# Machine-learning estimates for real and hypothetical materials (not first-principles results)

an ML model of the study of adsorption in HSE06+D4 (starting from r²SCAN's structures) gives the intermetallic Ba₄Au (100) surface (space group I4₁/amd) an adsorption energy E_ads of COOH calculated using HSE06 with the D4 dispersion correction of -2.45 eV. ML-DFT-r2SCAN predicts that the intermetallic Ca₄Ni (011) surface (space group Ibam) has a r²SCAN ΔE_ads(H) of -0.77 eV. an ML model of the study of adsorption in HSE06+D4 (starting from r²SCAN's structures) predicts that the SrSi₃RuPt₃W₅ (011) surface (space group Pm) has an adsorption energy E_ads of CO calculated using HSE06 with the D4 dispersion correction of -2.55 eV. an ML model of the study of adsorption in HSE06 (starting from r²SCAN's structures) gives the intermetallic MnAu₆Al (011) surface (space group Fmmm) a ΔE_ads(HCOO) at the HSE06 level of -1.58 eV. ML-RPBE gives the HfZrCN (101̄4) surface (space group R3m) a RPBE adsorption energy of S of -1.00 eV. an ML model of the study of adsorption in HSE06 (starting from r²SCAN's structures) gives the intermetallic Ba₂Au₃Al (001) surface (space group Pmm2) a HSE06 ΔE_ads(O) of -1.14 eV. ML-RPBE gives the (10-10) surface of Y2CoFeO6 (space group R-3) a ΔE_ads(OH) at the RPBE level of 0.22 eV. ML-DFT-r2SCAN predicts that the (100) surface of ReFeBi (space group Pm) has a r²SCAN ΔE_ads(H) of -0.13 eV. ML-DFT-r2SCAN predicts that the (010) face of sodium tantalum carbide NaTa₃C₅ (space group Cmcm) has a r²SCAN ΔE_ads(H) of -0.37 eV. ML-DFT-r2SCAN gives the (112) face of yttrium silver antimonide YAgSb₂ (space group P4/nmm) a r²SCAN ΔE_ads(O) of -0.48 eV. an ML model of the study of adsorption in HSE06 (starting from r²SCAN's structures) gives the ScSbN (101) surface (space group P4/nmm) a HSE06 ΔE_ads(S) of -1.02 eV. ML-DFT-r2SCAN predicts that the intermetallic Ti₂Al (110) surface (space group Fd3̄m) has a DFT-r2SCAN H₂O adsorption energy of -1.12 eV. ML-DFT-r2SCAN gives the Tb₇CuSi₇Ge₇Sb₃ (130) surface (space group Imm2) a DFT-r2SCAN CO adsorption energy of -0.98 eV. ML-RPBE predicts that the intermetallic GdRh₅ (112̄3) surface (space group P6/mmm) has a RPBE adsorption energy of N of -0.71 eV. ML-DFT-r2SCAN predicts that the (131) face of titanium molybdenum boride TiMoB (space group Cmcm) has a DFT-r2SCAN CO adsorption energy of -2.99 eV. ML-RPBE gives the (001) face of yttrium manganese hydride YMn₂H (space group C2) a RPBE adsorption energy of N of -1.54 eV. ML-RPBE predicts that the intermetallic CoNiIn₆ (110) surface (space group Pmn2₁) has a RPBE adsorption energy of O of 0.39 eV. an ML model of the study of adsorption in HSE06 (starting from r²SCAN's structures) gives the (20-1) surface of LuScO2(O2) (space group Cm) a HSE06 ΔE_ads(F) of 0.94 eV. an ML model of the study of adsorption in HSE06+D4 (starting from r²SCAN's structures) gives the (110) surface of Hf2Si4Pt9 (space group I4/m) an adsorption energy E_ads of CO calculated using HSE06 with the D4 dispersion correction of -1.38 eV. an ML model of the study of adsorption in HSE06 (starting from r²SCAN+rVV10's structures) gives the intermetallic Y₆Cu₉Bi₂₁Au₄ (010) surface (space group Pc) a HSE06 ΔE_ads(O) of 0.04 eV. an ML model of the study of adsorption in HSE06 (starting from r²SCAN's structures) gives the (0001) face of calcium zirconate (CaZrO₃) (space group R3̄) a HSE06 ΔE_ads(F) of 1.77 eV. an ML model of the study of adsorption in HSE06+D4 (starting from r²SCAN's structures) predicts that the intermetallic Eu₂Ni₂W (100) surface (space group Pmma) has an adsorption energy E_ads of CO calculated using HSE06 with the D4 dispersion correction of -2.30 eV. an ML model of the study of adsorption in HSE06+D4 (starting from r²SCAN+rVV10's structures) gives the intermetallic TiNb₁₁ (131) surface (space group Cmmm) an adsorption energy E_ads of CO calculated using HSE06 with the D4 dispersion correction of -3.13 eV. ML-RPBE gives the (121) face of nickel zinc oxide Ni₄ZnO₅ (space group Immm) a ΔE_ads(OH) at the RPBE level of 1.36 eV.